Predictions of a model fitted to DFT for known or invented materials (not simulated directly)

* ErPd3S4 in Pm-3n: ML-r2SCAN meta-GGA intrinsic resistivity at 300 K 101 μΩ·cm
* Sm2GeP2 in P63/mmc: ML-r2SCAN meta-GGA intrinsic resistivity at 300 K 35.4 μΩ·cm
* V2NiH6 in C222: ML-r2SCAN meta-GGA intrinsic resistivity at 300 K 39.9 μΩ·cm
* CeYMg3Pd in P6/mmm: ML-r2SCAN meta-GGA intrinsic resistivity at 300 K 57 μΩ·cm